* Cd$_{2}$SeTe(001)–HfC interface: ML-r2SCAN with HSE06 band edges (remark: this method failed a lab check) hole barrier 1.12 eV
* InP(001)–ScZn interface: ML-r2SCAN with HSE06 band edges (remark: this method failed a lab check) hole barrier 1.19 eV
* GaN(10$\bar{1}$0)–TiN interface: ML-r2SCAN with HSE06 band edges (remark: this method failed a lab check) hole barrier 2.38 eV
* AlGaSb$_{2}$(001)–YPt$_{2}$ interface: ML-r2SCAN with HSE06 band edges (remark: this method failed a lab check) hole barrier 0.47 eV